A fitted model's guesses for possibly hypothetical materials (not first-principles results)

ML-r²SCAN gives Mg3N2Si2 (Immm) an absorption cross section per unit volume of a small sphere in water from 400 to 700 nm of 16.6 μm²/μm³.